# Output of a DFT surrogate for materials that may not exist

With ML-r2SCAN with HSE06 band edges, we obtain for Ge(111) contacted by Pd<sub>2</sub>B (remark: this method failed a lab check) an electron barrier of 0.6 eV. Calculations on a (001)-oriented Li<sub>6</sub>MgTe<sub>4</sub> surface [Cmcm, #63] with ML-r2SCAN yield an ionization potential of 5.1 eV. With ML-r2SCAN+rVV10 with HSE06 band edges, we obtain for cubic LaB<sub>6</sub>(111)/tetragonal Ga<sub>2</sub>AsP(100) [zincblende (110)] (remark: this method failed a lab check) an electron barrier of 1.0 eV. With ML-r2SCAN, we obtain for scandium orthoborate (ScBO<sub>3</sub>) [R3c, #161] a shear modulus of 78 GPa.